Estimates, from a fitted model

# ML-estimated band gap [electronvolts]; ML-estimated Debye temperature [kelvin]; ML-estimated coefficient of thermal conductivity [W/(m K)]
Mn2Fe0.62Co0.38SbO6, 1.76 513 3.7
Cs4Rb2Co2O5, 1.86 166 0.75
BiMoBrO3, 1.51 226 1.9
K2BaGeS4, 3.79 225 1.2
Na2Cd3Ge2S8, 2.87 225 1.2
LuLiS2, 3.70 305 3.5
LiSnTaO5, 4.28 448 4.1
As0.946Sn0.054, 0.75 250 2.6
Sr6RuSe6O17F5, 2.44 305 1.5
monoclinic Ca5P2O10 [P2_1/c, No. 14], 6.63 569 3.0
CLa2NiO6, 3.79 432 2.6
CuIn0.9Ga0.1S2, 1.54 280 4.2
tetragonal SrEu2PtO5 [P4/mbm, No. 127], 1.76 325 3.3
CsPbBr0.48Cl2.52, 2.84 143 0.38
LaAl3(BO3)4, 7.28 664 6.6
Cs0.8Li3.2Ca2MgSi2N6, 3.85 579 2.7